formula & theory & mass density (ρ) [g/cm³] \\
\hline
amorphous Al$_{0.51}$Y$_{0.36}$Ta$_{0.13}$O$_{1.126}$N$_{0.336}$ & an ML model of a learned potential & 4.8 \\
amorphous Ti9Ga14Te61Se16 & an ML model of a learned potential & 5.2 \\
amorphous 66SiO$_{2}$-34SrO (mol%) & an ML model of a learned potential & 3.1 \\
amorphous As$_{36}$Ge$_{4}$Te$_{60}$ & an ML model of a learned potential & 5.4 \\